Predictions of a model fitted to DFT.

Ni2Te3 (P-3m1)
functional: ML-r2SCAN+rVV10
vibrational free energy F_vib at T = 200 K: -4.5 meV/atom

ScRu2Si2 (Pbcm)
functional: ML-r2SCAN
vibrational free energy F_vib at T = 200 K: 33.1 meV/atom

Nb3Fe3Au8 (Immm)
functional: ML-r2SCAN
vibrational free energy F_vib at T = 200 K: -8.0 meV/atom

Ba2CaSe3 (P-3m1)
functional: ML-r2SCAN+rVV10
vibrational free energy F_vib at T = 200 K: -12.1 meV/atom

InSi2MoAsRu2O14 (P42nm)
functional: ML-r2SCAN
vibrational free energy F_vib at T = 200 K: 75.5 meV/atom

CaCd2P2 (P-3m1)
functional: ML-r2SCAN
vibrational free energy F_vib at T = 200 K: 5.4 meV/atom

ZnSbF5 (P21/c)
functional: ML-r2SCAN
vibrational free energy F_vib at T = 200 K: 26.5 meV/atom

FeNbS4 (I41md)
functional: ML-r2SCAN
vibrational free energy F_vib at T = 200 K: 31.5 meV/atom